Machine-learning estimates for known or invented materials (not simulated directly):

[ML-r2SCAN+rVV10] C16H18OSe (P-1, No. 2): effective mass (holes) = 8 m₀
[ML-r2SCAN+rVV10] Cd5Rb4Cs6Br20 (P3m1, No. 156): effective mass (holes) = 3.1 m₀
[ML-r2SCAN+rVV10] UPr2Sr3As6 (C2/m, No. 12): effective mass (holes) = 1.1 m₀
[ML-r2SCAN+rVV10] Sn4Li2RbKSb4 (P1, No. 1): effective mass (holes) = 0.4 m₀